| Formula | Space group | System | Theory | Result |
|---|---|---|---|---|
| Ca₃Cu₃Sn | C2/m, #12 | - | ML-r2SCAN meta-GGA | lowest plasmon energy 11.5 eV |
| ordered Hf₁.₅Zr₀.₅Cu | P4mm, #99 | - | ML-r2SCAN meta-GGA | elastic constant C33 171 GPa |
| Ca₆O₈Zr | Fm3̄m, #225 | at T = 300 K | ML-r2SCAN meta-GGA | four-phonon share of heat-carrying phonon scattering in per cent 4.08 |
| As₁₂Fe₄Y | Im3̄, #204 | Va_Fe (q = 0) defect, Fe-rich | ML-r2SCAN meta-GGA | unrelaxed E_form 2.20 eV |